According to ML-r2SCAN+rVV10, the orthorhombic LaAsTe(100)/tetragonal BaCu₂O₂(112) interface, fit 2 (remark: this method failed a lab check) has an ideal work of separation (W_sep) of 1.2 J m-2.
According to ML-r2SCAN+rVV10, P21/c SrNb2O6(010) on Pmmn Cu3Sn(001) (remark: this method failed a lab check) has an ideal work of separation (W_sep) of 0.8 J m-2.
According to ML-r2SCAN+rVV10, the chalcopyrite-type CuPN₂(110)/trigonal Pr₂O₂S(0001) interface, fit 2 (remark: this method failed a lab check) has an ideal work of separation (W_sep) of 1.4 J m-2.
According to ML-r2SCAN+rVV10, the orthorhombic Sc₂S₃(001)/δ-ZnCl₂(010) interface (remark: this method failed a lab check) has an ideal work of separation (W_sep) of 0.8 J m-2.
According to ML-r2SCAN+rVV10, the orthorhombic AgCu₂PS₄(010)/hexagonal MoTe₂(0001) interface (remark: this method failed a lab check) has an ideal work of separation (W_sep) of 0.3 J m-2.
According to ML-r2SCAN+rVV10, the tetragonal YSi₂(001)/hexagonal PtSb(10-10) interface (remark: this method failed a lab check) has an ideal work of separation (W_sep) of 1.5 J m-2.
At the ML-r2SCAN+rVV10 level, the rhombohedral HgIn(10-14)/cubic CoSi₂(111) interface (remark: this method failed a lab check) shows an ideal work of separation (W_sep) of 1.7 J m-2.
According to ML-r2SCAN+rVV10, the hexagonal MoN(11-20)/marcasite-type OsSb₂(010) interface, fit 2 (remark: this method failed a lab check) has an ideal work of separation (W_sep) of 2.0 J m-2.
At the ML-r2SCAN+rVV10 level, the fcc Ni(110)/orthorhombic GeSe(100) interface (remark: this method failed a lab check) shows an ideal work of separation (W_sep) of 2.5 J m-2.
At the ML-r2SCAN+rVV10 level, I4/mmm KrF2(112) on I4/mmm Ba2ZnN2(110) (remark: this method failed a lab check) shows an ideal work of separation (W_sep) of 2.4 J m-2.
According to ML-r2SCAN+rVV10, the cubic Ir(110)/cubic InP(110) interface (remark: this method failed a lab check) has an ideal work of separation (W_sep) of 3.6 J m-2.
According to ML-r2SCAN+rVV10, the cubic Ar(110)/orthorhombic CaSc₂O₄(100) interface (remark: this method failed a lab check) has an ideal work of separation (W_sep) of 0.2 J m-2.
At the ML-r2SCAN+rVV10 level, P6/mmm ZrB2(11-20) on Fm-3m Cu(100) (remark: this method failed a lab check) shows an ideal work of separation (W_sep) of 3.5 J m-2.
At the ML-r2SCAN+rVV10 level, the M-LiTa₃O₈(110)/antifluorite K₂S(111) interface, fit 2 (remark: this method failed a lab check) shows an ideal work of separation (W_sep) of 0.4 J m-2.
At the ML-r2SCAN+rVV10 level, P63/mmc Hf2S(0001) on I41/a BaWO4(112), fit 2 (remark: this method failed a lab check) shows an ideal work of separation (W_sep) of 2.1 J m-2.
According to ML-r2SCAN+rVV10, the rock-salt InTe(110)/cubic SiGe(110) interface (remark: this method failed a lab check) has an ideal work of separation (W_sep) of 1.3 J m-2.